Surrogate-model predictions for possibly hypothetical materials:

ML-r²SCAN+rVV10 gives ordered Ba2.4Ca1.6BiSbN in I4mm an interband ε2 (0.5 eV) of 3.55.